Note: every value here is a machine-learned estimate of the named method's result; none was calculated or measured. Some random noise has been added.

The interface segregation energy (lowest-energy interface site minus semiconductor bulk site) obtained with ML-predicted r2SCAN for substitutional Al on the Si site at the interface between HfGe and Si(001) (remark: an idealized interface) is -1.5 eV.
In ML-predicted r2SCAN, the segregation energy associated with the Te_Si substitutional defect located at the Si(001)/amorphous CaO boundary (remark: an idealized interface; a learned potential made the glass) is -0.4 eV.
ML-predicted r2SCAN segregation energy (best interface site versus semiconductor bulk, negative values favour pile-up) for a single Te atom replacing Ge at an interface site in the amorphous Lu2O3/Ge(001) stack (remark: an idealized interface; a learned potential made the glass): about 0.0 eV.
If you need the segregation energy per atom (most stable interface position minus a position inside the semiconductor) for the N_Ge substitutional defect where PdH meets Ge(110) (remark: an idealized interface), ML-predicted r2SCAN gives -1.3 eV.
The ML-predicted r2SCAN result for the interface segregation energy of Zr at an interstitial site at the Si(111) face beneath a layer of Bi (remark: an idealized interface) is about -1.65 eV.
The ML-predicted r2SCAN functional places the dopant segregation energy (positive if the dopant prefers the semiconductor interior to every interface site) for an extra Ag atom between lattice sites at the junction of ZrGe2 and Si(001) (remark: an idealized interface) at -1.7 eV.
